{"formula": "Na3AgO2", "sg": "Ibam, No. 72", "case": "H in an interstitial position (H_i)", "xc": "ML-hybrid DFT (HSE06)", "remark": "further charges may be stable", "ε(0/+1) − Ev [eV]": 1.54}
{"formula": "ordered BeCd0.5Zn0.5S2", "sg": "I-42m, No. 121", "case": "F substitutional on S (F_S)", "xc": "ML-hybrid DFT (HSE06)", "remark": "further charges may be stable", "ε(0/+1) − Ev [eV]": 2.56}
{"formula": "Rh2O3(II)-type In2O3", "case": "Zn substitutional on In (Zn_In)", "xc": "ML-r²SCAN with HSE06 band edges", "remark": "further charges may be stable", "ε(0/+1) − Ev [eV]": 0.72}
{"formula": "LaS2", "sg": "Pnma, No. 62", "case": "Cl substitutional on S (Cl_S)", "xc": "ML-r²SCAN with HSE06 band edges", "remark": "further charges may be stable", "ε(0/+1) − Ev [eV]": 1.28}